Estimated by a model fitted to DFT

Task: estimate the ML-r²SCAN+rVV10 result for orthorhombic Pt₃Ge₂(100) on top of CsCl-type NdHg(110).
Answer: work of separation 3.11 J/m²

Q: What does ML-r²SCAN+rVV10 give for P42/mnm TaO2(101) on Fm-3m Ag(111)?
A: The work of separation is 1.23 J/m².

Task: estimate the ML-r²SCAN+rVV10 result for rhombohedral CaGa₂As₂(101̄4) on top of trigonal CaCd₂Sb₂(0001).
Answer: work of separation 0.89 J/m²

Q: What does ML-r²SCAN+rVV10 give for Fm-3m Na2S(111) on Fd-3m Si(111)?
A: The work of separation is 0.74 J/m².

Task: estimate the ML-r²SCAN+rVV10 result for P6/mmm ThNi2(0001) on Fm-3m CaO(100) (remark: this method failed a lab check: work of separation).
Answer: work of separation 1.14 J/m²

Task: estimate the ML-r²SCAN+rVV10 result for cubic Ca(111) on top of tetragonal TaAs(103).
Answer: work of separation 2.1 J/m²

Q: What does ML-r²SCAN+rVV10 give for tetragonal Hf₂Ge(211) on top of ε-Cu₁₅Si₄(110)?
A: The work of separation is 3.41 J/m².

Task: estimate the ML-r²SCAN+rVV10 result for orthorhombic IrSi(011) on top of C15 ZrW₂(100).
Answer: work of separation 4.88 J/m²

Task: estimate the ML-r²SCAN+rVV10 result for hexagonal YB₂(112̄0) on top of monoclinic Bi₂In₄S₉(001) (remark: this method failed a lab check: work of separation).
Answer: work of separation 2.48 J/m²

Q: What does ML-r²SCAN+rVV10 give for tetragonal Zr₃GeO₈(001) on top of M-LiTa₃O₈(110)?
A: The work of separation is 1.02 J/m².

Task: estimate the ML-r²SCAN+rVV10 result for tetragonal CuAu(110) on top of NiAs-type RhTe(101̄1).
Answer: work of separation 1.97 J/m²

Q: What does ML-r²SCAN+rVV10 give for body-centered tetragonal In(110) on top of rhombohedral As(0001)?
A: The work of separation is 0.5 J/m².

Task: estimate the ML-r²SCAN+rVV10 result for Pm-3n Mo3Si(100) on P63mc CdS(10-10) (remark: this method failed a lab check: work of separation).
Answer: work of separation 1.9 J/m²

Task: estimate the ML-r²SCAN+rVV10 result for tetragonal LuVO₄(100) on top of tetragonal LuPO₄(100).
Answer: work of separation 1.82 J/m²

Q: What does ML-r²SCAN+rVV10 give for monoclinic Ni₃Sn₄(100) on top of scheelite-type CaZnF₄(001) (remark: this method failed a lab check: work of separation)?
A: The work of separation is 0.73 J/m².

Q: What does ML-r²SCAN+rVV10 give for B2 ErMg(111) on top of tetragonal CoSn₂(100)?
A: The work of separation is 2.66 J/m².